tellurium in titanium at 550 K by ML-r²SCAN => free energy of segregation to grain boundaries -0.45 eV
zinc in silver at 850 K by ML-r²SCAN => free energy of segregation to grain boundaries -0.14 eV
I in Al at 800 K by ML-r²SCAN => free energy of segregation to grain boundaries -1.76 eV
Tl in Al at 700 K by ML-r²SCAN => free energy of segregation to grain boundaries -0.75 eV
V in Ta at 850 K by ML-r²SCAN => free energy of segregation to grain boundaries -0.35 eV
sulfur in aluminum at 400 K by ML-r²SCAN => free energy of segregation to grain boundaries -1.10 eV
mercury in gold at 850 K by ML-r²SCAN => free energy of segregation to grain boundaries -0.25 eV
gallium in ruthenium at 400 K by ML-r²SCAN => free energy of segregation to grain boundaries -0.53 eV
tin in silver at 400 K by ML-r²SCAN => free energy of segregation to grain boundaries -0.17 eV
Ga solute in hcp Co at 600 K by ML-r²SCAN => free energy of segregation to grain boundaries -0.17 eV
Sc in Cu at 700 K by ML-r²SCAN => free energy of segregation to grain boundaries -0.80 eV
B in Mo at 550 K by ML-r²SCAN => free energy of segregation to grain boundaries -2.96 eV
hydrogen in aluminum at 900 K by ML-r²SCAN => free energy of segregation to grain boundaries -0.18 eV
rhodium in copper at 550 K by ML-r²SCAN => free energy of segregation to grain boundaries -0.13 eV
nitrogen in tungsten at 600 K by ML-r²SCAN => free energy of segregation to grain boundaries -2.84 eV
chromium in silver at 900 K by ML-r²SCAN => free energy of segregation to grain boundaries -0.03 eV
Na in Ti at 500 K by ML-r²SCAN => free energy of segregation to grain boundaries -0.28 eV
iron in tantalum at 500 K by ML-r²SCAN => free energy of segregation to grain boundaries -0.92 eV
cadmium in aluminum at 850 K by ML-r²SCAN => free energy of segregation to grain boundaries -0.37 eV
Ru in Mo at 450 K by ML-r²SCAN => free energy of segregation to grain boundaries -0.99 eV
Nb solute in hcp Co at 600 K by ML-r²SCAN => free energy of segregation to grain boundaries -0.49 eV
potassium in gold at 900 K by ML-r²SCAN => free energy of segregation to grain boundaries -0.90 eV
arsenic in titanium at 700 K by ML-r²SCAN => free energy of segregation to grain boundaries -0.46 eV
boron in tantalum at 450 K by ML-r²SCAN => free energy of segregation to grain boundaries -2.65 eV